Estimates for ideal, clean interfaces

ML-predicted r2SCAN+rVV10 run on V8N(100)/BiInO3(010) interface (remark: this method failed a lab check: work of separation) finished: work of separation = 3.96 J/m²